hexagonal Ru2B3 (10-10) contact to orthorhombic MgB4 (101); ML-r2SCAN+rVV10 with HSE06 band edges (remark: this method failed a lab check); electron barrier: 0.92 eV
SrCoTiO6 in P312; ML-r2SCAN+U; shear modulus: 47.9 GPa